Approximate values from a learned model for known or invented materials (not simulated directly):

ML-r2SCAN gives the Ti3AlC2/F-terminated diamond(111) interface an interfacial energy γ of -5.7 J m-2.
ML-r2SCAN predicts that the Zr3Au/Si(001) interface, with interfacial Te has an interfacial energy γ of -0.2 J m-2.
ML-r2SCAN gives the MgAu/3C-SiC(001) interface an interfacial energy γ of 1.8 J m-2.
ML-r2SCAN gives the YGa6/Si(001) interface, with interfacial Sb an interfacial energy γ of 0.5 J m-2.
ML-r2SCAN predicts that the PdGe/4H-SiC(0001) interface has an interfacial energy γ of 1.6 J m-2.
ML-r2SCAN predicts that the Lu3Si5/F-terminated diamond(110) interface has an interfacial energy γ of -4.4 J m-2.
ML-r2SCAN predicts that LaPd3 on Si(111), with segregated Ge has an interfacial energy γ of -0.1 J m-2.
ML-r2SCAN gives the AuPb3/GaSb(110) interface an interfacial energy γ of 0.5 J m-2.
ML-r2SCAN predicts that NbGa3 on AlGaAs2(110) has an interfacial energy γ of 1.2 J m-2.
ML-r2SCAN predicts that Ca2In on 4H-SiC(0001) has an interfacial energy γ of 1.4 J m-2.
ML-r2SCAN gives TiB2 on α-Ga2O3(0001) an interfacial energy γ of -1.3 J m-2.
ML-r2SCAN gives the ScRe2/Ge(110) interface an interfacial energy γ of 0.3 J m-2.